# Machine-learning estimates for materials that may not exist (not first-principles results)

compound, symmetry, case, functional, remark, result
Ta5Si3, "I4/mcm, no. 140", (112) face, ML-PBEsol, -, surface energy per unit area 2.71 J m⁻²
fayalite (Fe2SiO4), -, "vacancy-mediated iron self-diffusion, ion charge: 2, path: the easiest", ML-r²SCAN+U on a learned potential's paths, -, barrier height for migration 0.80 eV
Ba0.5Pb0.5TiO3–KTaO3 heterointerface grown on PrScO3(001), -, -, an ML model of a dielectric-dependent hybrid+SOC, this method failed a lab check, valence-band edge of Ba0.5Pb0.5TiO3 above that of KTaO3 0.78 eV
Pt5Zr3, Pbam, "Zr and Pt on each other's sites, charge: 0", ML-r2SCAN, -, energy cost of swapping two nearby atoms 2.14 eV
Ge26H20MnN10O4S2, P-1, -, ML-r²SCAN+rVV10, -, average electron effective mass 1.25 m_0
Sr0.57Si0.31Sc0.12O0.8N0.38 glass, -, -, ML-r2SCAN, a learned potential made the glass, predicted gap with tail states 2.41 eV
hexagonal β-CuSCN, -, phosphorus-for-sulfur substitution, ML-r²SCAN with HSE06 band edges, further charges may be stable, acceptor level (0/−) above Ev 1.17 eV
Sr3MgTe6Pb3O22, "P1, no. 1", (01-1) face, ML-RPBE, -, ΔE_O (RPBE) 2.74 eV
Ba3Sn3N4, "P21/c, no. 14", "neutral barium vacancy, μ_Ba at the Ba-rich limit", ML-r2SCAN, -, defect formation energy 3.88 eV
Tm2Co3Si, P63/mmc, (10-12) surface, an ML model of the study of adsorption in HSE06 (starting from r²SCAN's structures), -, Ead of N using HSE06 -1.66 eV
Sm(SeO3)Br, Pnma, -, ML-r2SCAN, -, average electron effective mass 3.6 m_0
In0.6875Al0.3125As0.625P0.375–InGaAs (In content 43.75%) heterointerface grown on GaAs(001), -, -, ML-HSE06+SOC, this method failed a lab check, valence-band edge of In0.6875Al0.3125As0.625P0.375 above that of In0.4375Ga0.5625As -0.29 eV
B0.59Si0.41O0.73N0.65 glass, -, -, ML-r²SCAN+rVV10, a learned potential made the glass, formation energy per atom -1.81 eV per atom
Nb5Al3B, "P63/mcm, no. 193", -, ML-r2SCAN, -, K0 174 GPa
HgGa2Cl4, "P21/c, no. 14", (100) face, ML-r²SCAN+rVV10, -, ionization potential 6.82 eV
S43Si27Te19Ge11 glass, -, -, ML-r²SCAN+D3, a learned potential made the glass, formation energy per atom -0.37 eV per atom
CuAlO2(01−12) (delafossite structure) with a Cu3Au(111) overlayer, -, -, ML-r²SCAN+rVV10 with HSE06 band edges, -, electron barrier height 1.75 eV
amorphous Si77Al18Ti5 oxynitride with 30% N, -, -, ML-r2SCAN, a learned potential made the glass, formation energy per atom -2.31 eV per atom
SiS2(010)/CaHI(001), -, -, ML-r²SCAN+rVV10, this method failed a lab check, work of interfacial separation 0.15 J m⁻²
LaOs2N3, Immm, "neutral N vacancy, N-rich", ML-r2SCAN, -, defect formation energy 1.08 eV
Ag2CdGeS4, "I-42m, no. 121", germanium vacancy, ML-r²SCAN+rVV10 with HSE06 band edges, further charges may be stable, donor level (+/0) above Ev 0.84 eV
TlOBr, "P4/nmm, no. 129", absolute temperature 300 K, ML-r²SCAN+rVV10, -, isotopically pure lattice thermal conductivity 1.92 W/(m·K)
Ba2CaSb2, Ibam, -, ML-r²SCAN+rVV10, -, "isotope-pure κph at T = 300 K, averaged over directions (BTE, r2SCAN) 1.16 W/(m·K)"
Si2CrGa, Fm-3m, "neutral Si vacancy, Si-rich", ML-r2SCAN, -, defect formation energy -0.30 eV